Neural-network predictions for real and hypothetical materials (not first-principles results):

- Dy3Al5O12 (Ia-3d): ML-DFT-HSE06 (remark: 4f levels left out) estimated E_g 6.4 eV
- Sn2HfO6 (#14): ML-G0W0 with spin-orbit coupling estimated E_g 4.3 eV
- Ga2BeGeN4 (#31): ML-DFT-HSE06 estimated E_g 4.1 eV
- ZnCoSe2O8 (#148): ML-DFT-HSE06 estimated E_g 3.8 eV